Surrogate-model predictions

Within ML-r2SCAN+rVV10, bcc Cr(110) with a Pu2C3-type Y$_2$C$_3$(110) overlayer is found to have a work of separation of 2.95 J/m².

cubic ZnSe$_2$(100) with a body-centered cubic Nb(100) overlayer was studied in ML-r2SCAN+rVV10 (remark: this method failed a lab check: work of separation), where its work of separation equals 3.7 J/m².